Machine-learning estimates, not calculations

Compound, Functional, Remark, Result
TmTl (110) covered by Cs (110), ML-estimated r2SCAN+rVV10, -, work of separation (WoS) 0.65 J m⁻²
Ta3AlC2 (0001) covered by Ti3B4 (001), ML-estimated r2SCAN+rVV10, -, work of separation (WoS) 3.81 J m⁻²
Ta2Si (101) covered by LaPb3 (100), ML-estimated r2SCAN+rVV10, -, work of separation (WoS) 2.19 J m⁻²
Fe (110) bonded to fluorite-structured CeO2 (110), ML-estimated r2SCAN+rVV10, this method failed a lab check: a work of adhesion's change between two substrates, interfacial cleavage energy 1.88 J m⁻²
InNbO4 (010) covered by TaN (10-10) [P-62m], ML-estimated r2SCAN+rVV10, this method failed a lab check: work of separation, work of separation (WoS) 2.95 J m⁻²
Rh (111) bonded to C40-structured TaSi2 (11−21), ML-estimated r2SCAN+rVV10, "this method has passed no lab check, and failed one on pairs that react", interfacial cleavage energy 5.28 J m⁻²
P-6m2 TaN(10-10) on F-43m CdSe(110), ML-estimated r2SCAN+rVV10, this method failed a lab check: work of separation, work of separation (WoS) 0.52 J m⁻²
CrSb (0001) covered by Li (100), ML-estimated r2SCAN+rVV10, -, work of separation (WoS) 1.75 J m⁻²
K3P (10-10) covered by BiGaO3 (001), ML-estimated r2SCAN+rVV10, -, work of separation (WoS) 0.68 J m⁻²
Cmcm YSi(010) on F-43m LiAlGe(110), ML-estimated r2SCAN+rVV10, this method failed a lab check: work of separation, work of separation (WoS) 1.63 J m⁻²
Pt2Si (100) covered by NdGa2 (10-11), ML-estimated r2SCAN+rVV10, -, work of separation (WoS) 2.85 J m⁻²
ScPt3 (111) covered by Pt3Ge (101), ML-estimated r2SCAN+rVV10, -, work of separation (WoS) 3.83 J m⁻²
MnPt (101) covered by TaSi2 (10-10), ML-estimated r2SCAN+rVV10, -, work of separation (WoS) 3.23 J m⁻²
RbNdSe2 (0001) covered by MgCl2 (0001), ML-estimated r2SCAN+rVV10, -, work of separation (WoS) 0.18 J m⁻²
TaAs (101) covered by VNi3 (112), ML-estimated r2SCAN+rVV10, -, work of separation (WoS) 3.83 J m⁻²
SrZnO2 (001) covered by PdCoO2 (0001), ML-estimated r2SCAN+rVV10, this method failed a lab check: work of separation, work of separation (WoS) 2.13 J m⁻²